Values estimated by a neural network for real and hypothetical materials (not simulated directly)

[ML-r²SCANh] Ti3PbO7 [I-4m2]: ion-clamped dielectric constant = 5.8
[ML-r²SCAN+rVV10] glassy Ge24Si9Te5Se62 (at.%) (remark: a learned potential made the glass): formation energy per atom = -0.2 eV/atom
[ML-DD-RSH-CAM] As2S3 [P21/c], C on As's site (remark: further charges may be stable): E(0/-) - E_VBM = 1.4 eV
[ML-r2SCAN] AuReCa6 [Pm-3], (312) slab: electron work function = 2.7 eV
[ML-r2SCAN] Zn2OS [I-42d]: ion-clamped dielectric constant = 5.2
[ML-r²SCAN+rVV10] CuK3Br4 [I-42m]: m_e* = 0.4 mₑ
[ML-r2SCAN] RbCuCO3F [Pmc21]: m_e* = 5 mₑ
[ML-r2SCAN] Zn4Rh2La [P42/mnm], paired La-on-Rh and Rh-on-La antisites, charge: 0: E_f (close antisite pair) = 3.1 eV
[ML-r2SCAN] Pt3Sc2Si [Cmmm]: modulus of rigidity = 52 GPa
[ML-r2SCAN] Cr6V5Nb [Immm]: resistivity ρ at 300 K = 18 μΩ-cm
[ML-r2SCAN] AuMgCs2As [Cmcm]: static dielectric constant κ = 13
[ML-HSE06 + spin-orbit coupling] interface of GaAsSb (Sb content 50%) with ZnCdS (Zn content 37.5%) on a (110) Ge substrate (remark: this method failed a lab check): valence band offset (GaAs0.5Sb0.5 relative to Zn0.375Cd0.625S) = 2.1 eV
[ML-r²SCAN+rVV10 with HSE06 band edges] tetragonal Pd4Se(100)/orthorhombic AlGaN2(100) [wurtzite (11-20)] stack (remark: this method failed a lab check): n-type barrier height = 2.4 eV
[ML-HSE06] Ga2SrSe4 [Cccm], (131) slab, from the bulk band edges: valence band maximum below the vacuum level = 6.2 eV
[ML-r2SCAN] La3BiN [Cmcm]: compression modulus = 59 GPa
[ML-r2SCAN] amorphous Ta51Si27Mg22 oxide (remark: a learned potential made the glass): formation energy per atom = -3.0 eV/atom
[ML-r²SCAN+rVV10] glassy ZnO–SiO2–GeO2 (54 mol% ZnO, 32 mol% SiO2, 14 mol% GeO2) (remark: a learned potential made the glass): Young's modulus = 77 GPa
[ML-r²SCAN+rVV10] CoSb3 [R-3m], (0001) slab: surface energy per unit area = 0.7 J m-2
[ML-r2SCAN] C5H7Br3N2 [P21/c] (remark: without LO-TO splitting): highest phonon wavenumber at q = 0 (without LO–TO splitting) = 3352 cm⁻¹
[an ML model of the study of a defect (r²SCAN, against HSE06's band edges)] TaGaO4 [Pnc2], Hg_Ga defect (remark: further charges may be stable): formation energy of the defect with the Fermi level at mid-gap, under growth conditions that favour it = 1.9 eV
[ML-r²SCAN with HSE06 band edges] YH2 on Si(110) (remark: this method failed a lab check): n-type barrier height = 0.3 eV
[ML-r²SCAN and r²SCAN+rVV10] Cu2InFeTe2Se2 [P-1]: ion-clamped dielectric constant = 13
[ML-r2SCAN] RuCa2O4 [Pbam], (100) slab, from the bulk band edges: valence band maximum below the vacuum level = 3.9 eV
[ML-r2SCAN] La5Pd2Sn [I4/mcm]: compression modulus = 50 GPa
[ML-r²SCAN+rVV10 with HSE06 band edges] orthorhombic GeTe(001) with an orthorhombic Bi2GeO5(110) overlayer: valence band offset (Bi2GeO5 relative to GeTe) = -2.7 eV
[ML-r²SCAN+rVV10] Fm-3m TaC(100) on R-3c Al2O3(0001), fit 4 (remark: this method failed a lab check): interface separation energy = 1.2 J m-2
[ML-HSE06 + spin-orbit coupling] interface of SiGe (Ge content 90.625%) with ZnSSe (Se content 56.25%) on a (001) Si0.28125Ge0.71875 substrate (remark: this method failed a lab check): conduction band offset (ZnS0.4375Se0.5625 relative to Si0.09375Ge0.90625) = 0.0 eV
[ML-r²SCAN, quasi-harmonic to first order] ZrSc2Pt [Cmmm]: α_V/3 at 300 K (r2SCAN) = 9 ×10⁻⁶ K⁻¹
[ML-r²SCAN+U] Mn3OF5 [P1]: E_form = -2.7 eV/atom
[ML-PBEsol + spin-orbit coupling] Cu5Te2Se2 [C2/m]: resistivity ρ at 300 K = 58 μΩ-cm
[ML-HSE06] HgBaO2 [R-3m]: ion-clamped dielectric constant = 3.2
[ML-HSE06] IrSb2 [P21/c], Se on Sb's site (remark: further charges may be stable): E(+/0) - E_VBM = 0.5 eV